Estimated by a model fitted to DFT

Calculations on AgMg(110) on OsB2(110) with ML-estimated r²SCAN+rVV10 (remark: this method has passed no lab check, and failed one on pairs that react) yield a work of separation of 2.7 J/m².
With ML-estimated r²SCAN+rVV10, we obtain for a Pm-3m NiAl(110)/P6/mmm YbSi2(10-11) junction a work of separation of 2 J/m².
With ML-estimated r²SCAN+rVV10, we obtain for a P63/mmc Co(0001)/Pm-3m VTc(100) junction a work of separation of 5 J/m².
With ML-estimated r²SCAN+rVV10, we obtain for Fm-3m Pb(100) on Im-3m Mo(110) a work of separation of 2.3 J/m².
With ML-estimated r²SCAN+rVV10, we obtain for Co(0001) on Sr-terminated SrVO3(001) (remark: this method has passed no lab check, and failed one on pairs that react) a work of separation of 1.3 J/m².
With ML-estimated r²SCAN+rVV10, we obtain for a P6422 TaSi2(10-11)/C2/m Ni3Sn4(20-1) junction a work of separation of 2.7 J/m².
With ML-estimated r²SCAN+rVV10, we obtain for I4/m Hf5Te4(110) on Pm-3m Cu3Au(110) a work of separation of 1.7 J/m².
Calculations on P21/m ZrTe3(001) on Pbcm CaNb2O4(100) with ML-estimated r²SCAN+rVV10 (remark: this method failed a lab check: work of separation) yield a work of separation of 1.2 J/m².
Calculations on a P213 RuSi(100)/I4/mmm Ca4Bi2O(001) junction with ML-estimated r²SCAN+rVV10 yield a work of separation of 1.9 J/m².
With ML-estimated r²SCAN+rVV10, we obtain for an I41/amd ZrSiO4(100)/P63mc CdS(10-10) junction a work of separation of 0.5 J/m².
With ML-estimated r²SCAN+rVV10, we obtain for an I4/mcm Hf2Ge(112)/P42/mnm RuO2(101) junction a work of separation of 5.2 J/m².
Calculations on a Fm-3m Ni(111)/Cmcm TaB(010) junction with ML-estimated r²SCAN+rVV10 yield a work of separation of 5.2 J/m².